Calculated results with some random noise added

crystal	symmetry	case	functional	remark	result
aluminum nitride	-	C(N)-Be(Al) pair	approximate HSE06 hybrid DFT	Be_Al–C_N(+6) can rearrange into a lower defect; Be_Al–C_N(+6) may not be converged; C_N(+5) may not be converged	association energy for Fermi level at the valence band maximum (energy cost of separating the pair) 3.78 eV
corundum alumina	R-3c, No. 167	magnesium–vacancy pair moving on the aluminum sublattice, charge state -4	approximate r2SCAN meta-GGA	1 of the search's elastic bands or relaxations gave no result, which could hide a lower path; The guest and the vacancy have formal charges of one sign, so they may repel, and be kept together only by the definition	(0 0 1) in-plane migration barrier 2.79 eV
monoclinic hafnium oxide	P2₁/c, No. 14	Cuᵢ-N(O) pair	approximate HSE06 hybrid DFT	-	association energy for N(O)[+2] + Cuᵢ[+2] -> (N(O)-Cuᵢ)[+4] (energy cost of separating the pair) 0.03 eV
HZO	Pc, No. 7	Y(Zr)-Al(Zr) pair, an ordered alloy	approximate HSE06 hybrid DFT	the host may rearrange around Al_Zr–Y_Zr(+1); the host may rearrange around Al_Zr(+1)	association energy for Al(Zr)[+1] + Y(Zr)[0] -> (Al(Zr)-Y(Zr))[+1] (energy cost of separating the pair) 1.37 eV
gallium nitride	-	V(Ga)-B(Ga) pair	approximate HSE06 hybrid DFT	B_Ga–v_Ga can rearrange into a lower defect	association energy for B(Ga)[0] + V(Ga)[-1] -> (B(Ga)-V(Ga))[-1] (energy cost of separating the pair) 0.34 eV
alpha-quartz silica	-	Cuᵢ-N(O) pair	approximate HSE06 hybrid DFT	-	association energy for N(O)[-1] + Cuᵢ[+1] -> (N(O)-Cuᵢ)[0] (energy cost of separating the pair) 2.25 eV
β-gallium oxide	-	Zn(Ga)-N(O) pair	approximate HSE06 hybrid DFT	N_O–Zn_Ga(+6) is lower with its parts further apart; N_O–Zn_Ga(+6) may not be converged; the host may rearrange around N_O–Zn_Ga(+4)	charge-state transition level (+4/+6) referenced to the VBM 0.6 eV
4H-silicon carbide	-	Hᵢ-V(Si) pair	approximate HSE06 hybrid DFT	v_Si–H_i can rearrange into a lower defect; v_Si can rearrange into a lower defect	association energy for neutral pair from neutral constituents (energy cost of separating the pair) 5.11 eV
monoclinic ZrO2	P21/c	Cl on O's site next to interstitial F	approximate HSE06 hybrid DFT	-	charge-state transition level (-1/0) under the CBM 0.31 eV